At the ML-DFT (r2SCAN) level, BeTe (110) covered by SrGe shows an interfacial energy γ of -0.95 J m⁻².
According to ML-DFT (r2SCAN), 3C-SiC (001) covered by Er has an interfacial energy γ of 0.81 J m⁻².
According to ML-DFT (r2SCAN), ZnSe (001) covered by ScPt₃ has an interfacial energy γ of 0.63 J m⁻².
At the ML-DFT (r2SCAN) level, InGaAs₂ (001) covered by Cr₃Ga shows an interfacial energy γ of 1.54 J m⁻².
At the ML-DFT (r2SCAN) level, AlN (0001̄) covered by ScPd₂Ga shows an interfacial energy γ of 1.42 J m⁻².
According to ML-DFT (r2SCAN), β-Ga₂O₃ (2̄01) covered by ZrB₁₂ has an interfacial energy γ of -0.55 J m⁻².
According to ML-DFT (r2SCAN), Ag3Sn on β-Ga2O3(001) has an interfacial energy γ of 1.32 J m⁻².
At the ML-DFT (r2SCAN) level, AlN (0001̄) covered by RuGa shows an interfacial energy γ of 2.24 J m⁻².
At the ML-DFT (r2SCAN) level, CdSe (0001) covered by IrO₂ shows an interfacial energy γ of 0.08 J m⁻².
At the ML-DFT (r2SCAN) level, c-BN (001) covered by GdB₆ shows an interfacial energy γ of 3.76 J m⁻².
At the ML-DFT (r2SCAN) level, Si (001) covered by Ni₄B₃ shows an interfacial energy γ of 0.71 J m⁻².
At the ML-DFT (r2SCAN) level, AlGaSb₂ (110) covered by HfH₂ shows an interfacial energy γ of 1.04 J m⁻².
At the ML-DFT (r2SCAN) level, Si (111) covered by ScPd₂Ga, with interfacial As shows an interfacial energy γ of 0.18 J m⁻².
At the ML-DFT (r2SCAN) level, Ge (001) covered by V₃Ir shows an interfacial energy γ of 1.24 J m⁻².
According to ML-DFT (r2SCAN), InGaP₂ (001) covered by La₅Si₃ has an interfacial energy γ of -1.61 J m⁻².
At the ML-DFT (r2SCAN) level, β-Ga₂O₃ (001) covered by TaRu shows an interfacial energy γ of -0.25 J m⁻².
According to ML-DFT (r2SCAN), Si (001) covered by WC has an interfacial energy γ of 2.56 J m⁻².
According to ML-DFT (r2SCAN), ReSi on AlAs(001) has an interfacial energy γ of 1.77 J m⁻².
At the ML-DFT (r2SCAN) level, Yb on AlSb(110) shows an interfacial energy γ of -1.80 J m⁻².
According to ML-DFT (r2SCAN), Si (001) covered by NiAs₂, with interfacial Hf has an interfacial energy γ of 0.60 J m⁻².
According to ML-DFT (r2SCAN), Ge (001) covered by Ta₃Sn has an interfacial energy γ of 0.80 J m⁻².
According to ML-DFT (r2SCAN), LuB2 on AlGaAs2(110) has an interfacial energy γ of 0.94 J m⁻².
At the ML-DFT (r2SCAN) level, AlGaSb₂ (001) covered by Re shows an interfacial energy γ of 1.34 J m⁻².
At the ML-DFT (r2SCAN) level, AlGaAs₂ (110) covered by WC shows an interfacial energy γ of 2.59 J m⁻².